Learned estimates of DFT results for known or invented materials:

Task: estimate the ML-r2SCAN meta-GGA result for crystalline niobium nitride on top of hafnium oxide (remark: a learned potential made the glass).
Answer: unrelaxed work of separation 2.16 J/m²

Task: estimate the ML-r2SCAN meta-GGA result for crystalline Ru3Ti on top of zirconia (remark: a learned potential made the glass).
Answer: unrelaxed work of separation 3.15 J/m²

Q: What does ML-r2SCAN meta-GGA give for crystalline CaRu on amorphous HfO2 (remark: a learned potential made the glass)?
A: The unrelaxed work of separation is 3.28 J/m².

Q: What does ML-r2SCAN meta-GGA give for HfPt on top of zirconia, with 7 O/nm² at the interface (remark: a learned potential made the glass)?
A: The unrelaxed work of separation is 4.24 J/m².

Q: What does ML-r2SCAN meta-GGA give for Ag3Rh on top of hafnium oxide (remark: a learned potential made the glass)?
A: The unrelaxed work of separation is 0.66 J/m².

Task: estimate the ML-r2SCAN meta-GGA result for Zr3Al on top of hafnium oxide (remark: a learned potential made the glass).
Answer: unrelaxed work of separation 3.33 J/m²

Task: estimate the ML-r2SCAN meta-GGA result for Sc3Mg on top of silica (remark: a learned potential made the glass).
Answer: unrelaxed work of separation 2.99 J/m²

Q: What does ML-r2SCAN meta-GGA give for crystalline Re3Ti on top of hafnium oxide (remark: a learned potential made the glass)?
A: The unrelaxed work of separation is 3.17 J/m².

Q: What does ML-r2SCAN meta-GGA give for largely disordered TiZn on top of hafnium oxide, with 7 O/nm² at the interface (remark: a learned potential made the glass)?
A: The unrelaxed work of separation is 3.65 J/m².

Q: What does ML-r2SCAN meta-GGA give for Co3Bi on top of alumina (remark: a learned potential made the glass)?
A: The unrelaxed work of separation is 0.15 J/m².

Q: What does ML-r2SCAN meta-GGA give for AgTi on top of hafnium oxide, with 7 O/nm² at the interface (remark: a learned potential made the glass)?
A: The unrelaxed work of separation is 3.82 J/m².

Task: estimate the ML-r2SCAN meta-GGA result for CrY on top of silica (remark: a learned potential made the glass).
Answer: unrelaxed work of separation 2.91 J/m²

Task: estimate the ML-r2SCAN meta-GGA result for crystalline NbAlN2 on top of hafnium oxide (remark: a learned potential made the glass).
Answer: unrelaxed work of separation 2.95 J/m²

Q: What does ML-r2SCAN meta-GGA give for Ni3Ba on amorphous HfO2 (remark: a learned potential made the glass)?
A: The unrelaxed work of separation is 1.91 J/m².

Q: What does ML-r2SCAN meta-GGA give for Hf3Si on top of zirconia (remark: a learned potential made the glass)?
A: The unrelaxed work of separation is 3.91 J/m².

Q: What does ML-r2SCAN meta-GGA give for crystalline AuNb on top of hafnium oxide, with 4.5 O/nm² at the interface (remark: a learned potential made the glass)?
A: The unrelaxed work of separation is 3.34 J/m².

Task: estimate the ML-r2SCAN meta-GGA result for crystalline NbTaN2 on top of hafnium oxide (remark: a learned potential made the glass).
Answer: unrelaxed work of separation 1.46 J/m²

Task: estimate the ML-r2SCAN meta-GGA result for crystalline yttrium on top of hafnium silicate (remark: a learned potential made the glass).
Answer: unrelaxed work of separation 3.64 J/m²

Q: What does ML-r2SCAN meta-GGA give for crystalline HfTiN2 on top of hafnium oxide, with 2 O/nm² at the interface (remark: a learned potential made the glass)?
A: The unrelaxed work of separation is 4.15 J/m².

Task: estimate the ML-r2SCAN meta-GGA result for CaPb on top of hafnium oxide, with 4.5 O/nm² at the interface (remark: a learned potential made the glass).
Answer: unrelaxed work of separation 3.16 J/m²

Task: estimate the ML-r2SCAN meta-GGA result for Sn3Co on top of zirconia (remark: a learned potential made the glass).
Answer: unrelaxed work of separation 0.35 J/m²

Q: What does ML-r2SCAN meta-GGA give for LaPt on top of alumina, with 2 O/nm² at the interface (remark: a learned potential made the glass)?
A: The unrelaxed work of separation is 2.67 J/m².

Q: What does ML-r2SCAN meta-GGA give for crystalline Au3Mo on amorphous HfO2 (remark: a learned potential made the glass)?
A: The unrelaxed work of separation is 1.31 J/m².

Q: What does ML-r2SCAN meta-GGA give for largely disordered La3Ru on amorphous HfSiO4 (remark: a learned potential made the glass)?
A: The unrelaxed work of separation is 3.04 J/m².